Surrogate-model predictions

Task: estimate the estimated DFT-r2SCAN result for Sr migration by the interstitial mechanism in MoS2 (space group P63/mmc) (bulk 2H, charge +2).
Answer: migration barrier 1.48 eV